Learned estimates of DFT results for known or invented materials

Crystal & Space group & Theory & Hole mass [m_e] \\
\hline
NpLi2O4 & #62 & ML-r2SCAN & 23.0 \\
IrLiNa2Br6 & #201 & ML-r²SCAN+rVV10 & 4.0 \\
Al2ZnGeSe6 & #1 & ML-r²SCAN+rVV10 & 1.22 \\
HfNaKAt4Br2 & #160 & ML-r²SCAN+rVV10 & 0.85 \\